Neither calculated nor measured, every value below is a machine-learned model's estimate of what the named method would find. Some random noise has been added.

In the ML-predicted r2SCAN description of Ag(001) on anti-anatase-type Mo2N(001) with 1 ML of Cl between them (remark: not checked against measurements), the relaxed work of separation (impurity left on the energetically preferred surface) is 1.7 J/m2.
The entry for As on a host lattice site at the junction of W and Si(111) (remark: an idealized interface) records the ML-predicted r2SCAN dopant segregation energy as -0.6 eV.
With the ML-predicted HSE06 functional, the complex binding energy (sum of the two neutral formation energies minus that of the neutral pair) for α-Al2O3 containing Cl substituting for O and one Cl atom in an interstitial position as nearest neighbours works out to 4.9 eV.
Estimated pair binding energy (neutral charge states, negative if unbound) for substitutional P on the W site and an adsorbed S atom side by side in monolayer WSe2 (ML-predicted HSE06): 0.4 eV.
This section concerns an interstitial Li atom at the plane of contact between CoSi and Si(111) (remark: an idealized interface), whose segregation energy (negative when the best interface site is more stable than a site inside the semiconductor) in ML-predicted r2SCAN is about -1.13 eV.
ML-predicted HSE06 puts the pair stabilization energy (energy saved by combining two neutral defects into a neutral complex) for a vacant Si site and Re at a site normally held by Si in adjacent positions in the SiGe (F-43m) lattice at about 0.7 eV.
System: an interstitial Hf atom trapped by a vacancy with three Al on neighbouring lattice sites in germanium; functional: ML-predicted HSE06; interstitial detachment energy (cost of moving the added interstitial far from the cluster, all species neutral): about 2.0 eV.
